Predictions of a model fitted to DFT for known or invented materials.

Q: What does ML-hybrid DFT (HSE06) give for Tb6CuAs3O17 in I4/mmm, tetragonal?
A: The electronic permittivity is 3.81.

Task: estimate the ML-DFT (r2SCAN) result for LuAlGeO5 in Pbam, orthorhombic.
Answer: electronic permittivity 3.64

Task: estimate the ML-DFT-PBEsol result for TlNdP4O12 in Cc.
Answer: shear modulus 24.7 GPa

Task: estimate the ML-r2SCAN+rVV10 result for the YB6 (111)–AgMg (110) interface (remark: this method failed a lab check).
Answer: work of separation 1.45 J/m²

Task: estimate the ML-DFT (r2SCAN) result for amorphous Si81U19 oxide (remark: a learned potential made the glass).
Answer: formation energy -2.86 eV/atom

Q: What does ML-PBE0 give for Ca12MnV7O32 in P1, triclinic?
A: The electronic permittivity is 3.35.

Q: What does ML-DFT (r2SCAN) give for a pair of Co_Zr and Zr_Co antisite defects in ZrCoGe in P-31m, trigonal (charge: 0)?
A: The energy to exchange two nearby atoms is 3.00 eV.

Task: estimate the ML-DFT (r2SCAN) result for ordered AgGa0.5Al0.5S2 in I-42m, tetragonal (at 300 K).
Answer: isotopically pure lattice thermal conductivity 1.40 W/(m K)